Machine-learning estimates, not calculations

| compound | space group | case | theory | remark | result |
|---|---|---|---|---|---|
| theta-alumina | - | nearest-neighbor Te(O)–In(Al) pair | estimated DFT-HSE06 | shallow levels aren't counted | charge-state transition level (2+/3+) referenced to the VBM 0.52 eV |
| monoclinic HfO2 | P21/c | Sr on Hf's site next to interstitial Mn | surrogate DFT-HSE06 | shallow levels aren't counted | charge-state transition level (0/+) referenced to the VBM 2.51 eV |